Surrogate-model predictions

rock-salt MgO, interstitially diffusing Pt, q = +2
functional: ML-estimated HSE06
activation energy for migration: 1.31 eV